glassy (Te0.41Si0.34Ti0.25)O2; ML-r2SCAN (remark: a learned potential made the glass); zero-frequency dielectric constant: 13.0
glassy In20.2Ti11Sn5.5O63.3; ML-r2SCAN (remark: a learned potential made the glass); zero-frequency dielectric constant: 18.9
amorphous Fe41Sn23W19Si17 oxide; ML-r2SCAN (remark: a learned potential made the glass); zero-frequency dielectric constant: 10.9
glassy Si20.6La9.8Ti4.5O65; ML-r2SCAN (remark: a learned potential made the glass); zero-frequency dielectric constant: 10.8